These calculated values have been blurred a little, so none is exact.

With approximate HSE06 with spin–orbit coupling, the shift of the electron barrier for an amorphous Ti0.50Si0.50 contact on Si (sample 3) with Sb in place of the Si atom at site 4 in the film (adjacent to 7 Ti and 3 Si) is about -0.04 eV.
For B for Si in plane 1 (site 3, with 4 Ti and 2 Si as neighbours) at a contact of amorphous Ti0.50Si0.50 on Si, sample 14, the shift of the electron barrier at the approximate r2SCAN (Ansatz, unrelaxed, k points: 2) level of theory is 0.2 eV.
The approximate r2SCAN (VASP, relaxed) result for the shift of the electron barrier of the C-doped a-Ti0.33(Si,Ge)0.67/Si0.5Ge0.5 contact (sample 2, dopant on Ge site 4 in plane 1, next to 2 Ti, 2 Ge and 1 Si) is -0.02 eV.
Going by approximate HSE06 (VASP, unrelaxed, k points: 2), the shift of the electron barrier for As_Si at the a-Ti0.62(Si,Ge)0.38/Si0.5Ge0.5 contact (sample 2, plane 2, site 3, neighbors: 1 Ti, 2 Ge, 2 Si) should be about -0.3 eV.
Note that the approximate r2SCAN (VASP, relaxed) shift of the electron barrier for selenium substituted for silicon at site 8 (next to 1 Ti and 4 Si) in atomic layer 3 of wide sample 1 of an amorphous Ti0.50Si0.50 contact on silicon is 0.0 eV.
For the shift of the electron barrier for Sb for Si in plane 2 (site 4, with 3 Ti and 2 Si as neighbours) at a contact of amorphous Ti0.50Si0.50 on Si, sample 11, the approximate HSE06 (Ansatz, unrelaxed, k points: 2, spin orbit: False) value is about -0.10 eV.
We consider an amorphous Ti0.50Si0.50 contact on Si (sample 24) with Se in place of the Si atom at site 12 in the film (adjacent to 5 Ti and 3 Si), for which the approximate r2SCAN (VASP, relaxed) shift of the electron barrier is about 0.0 eV.
Approximate HSE06 with spin–orbit coupling puts the shift of the electron barrier for the Sn_Si defect coordinated to 1 Mo and 4 Si at site 1 in plane 1 of Si/a-Mo0.33Si0.67 junction sample 2 at about 0.1 eV.
The approximate r2SCAN (VASP, relaxed) shift of the electron barrier for Ga for Si in the film (site 1, with 1 Ge and 3 Si as neighbours) at a contact of amorphous Ti0.50(Si,Ge)0.50 on Si0.5Ge0.5, sample 7 is about 0.39 eV.
Next is the a-Ti0.50(Si,Ge)0.50/Si0.5Ge0.5 interface with C replacing Ge at site 1 of the amorphous film (5 Ti and 1 Ge neighbours, sample 13), where approximate r2SCAN (Ansatz, on VASP's structure, k points: 4) puts the shift of the electron barrier at about 0.2 eV.
Within approximate HSE06 (VASP, unrelaxed, k points: 2), the shift of the electron barrier for an amorphous Ti0.50Si0.50 contact on Si (sample 4) with As in place of the Si atom at site 1 in the film (adjacent to 1 Ti and 3 Si) comes to 0.07 eV.
Approximate HSE06 with spin–orbit coupling puts the shift of the electron barrier for substitutional C on Ge site 3 of plane 2, with 2 Ge and 2 Si nearest neighbors, in sample 1 of an amorphous Ti0.62(Si,Ge)0.38 contact to Si0.5Ge0.5 at 0.0 eV.
Note that the approximate r2SCAN (VASP, relaxed) shift of the electron barrier for B for Si in plane 1 (site 1, with 4 Si as neighbours) at a contact of amorphous Y0.33Si0.67 on Si, sample 4 is about 0.28 eV.
Q: What is the approximate r2SCAN (VASP, unrelaxed) shift of the electron barrier for substitutional Ga on Ge site 3 of plane 3, with 2 Ge and 2 Si nearest neighbors, in sample 10 of an amorphous Ti0.50(Si,Ge)0.50 contact to Si0.5Ge0.5? A: 0.35 eV.
For the shift of the electron barrier of wide sample 5 of the Si0.5Ge0.5/amorphous Ti0.50(Si,Ge)0.50 junction with Ge replaced by S at site 3 of atomic plane 2 (neighbour shell of 1 Ti, 3 Ge and 1 Si), approximate HSE06 with spin–orbit coupling yields -0.17 eV.
Evaluating the shift of the electron barrier for Se substituting for Si in plane 3 (site 3, 4 Si neighbors) at the a-Co0.50Si0.50/Si interface, sample 2 with approximate r2SCAN (VASP, relaxed) gives -1.04 eV.
Using approximate HSE06 with spin–orbit coupling, we find that the shift of the electron barrier for B_Ge on the film side of the a-Ti0.33(Si,Ge)0.67/Si0.5Ge0.5 interface (site 4, coordinated by 4 Ti and 3 Si, sample 2) is about 0.01 eV.
With exchange and correlation described by approximate r2SCAN (VASP, relaxed), the shift of the electron barrier for S for Si in the film (site 9, with 6 Ti and 2 Ge as neighbours) at a contact of amorphous Ti0.50(Si,Ge)0.50 on Si0.5Ge0.5, wide sample 4 is about -0.1 eV.
